Estimates, from a fitted model

# ML-estimated energy of formation [eV atom⁻¹]
Cs₃Ga₂S₉ = -0.9
Na₈GeTe₆ = -0.9
RbAlPHO5 = -2.6
Ba₃NaEu₃Ge₆O₂₀ = -2.7
Cs2TeF6 = -2.6
TbClS = -2.5
Rb₂CaS₂ = -1.7
Li₃Si = -0.25
Au2Sn = -0.12
CsSrAlH₂F₈ = -3.2
IF₆ (No. 229) = -1.4
Rb₃K(MoO₄)₂ = -2.2
Rb₂LiBr₃ = -2.0
Fe₃PI₉ = -0.30
Al₃Co₂ = -0.47
Hf₂Ge₃ = -0.63
Fe₂CdH₈ = 0.09
Li₂Zr₆O₁₃ = -3.6
BaCl2(Ag2O)2 = -1.1
Eu₅Ge₃ = -0.8
RbBr3 = -1.1
K7TlGe9O23 = -2.0
CeHO = -2.4
GaS₀.₅₂Se₀.₄₈ = -1.0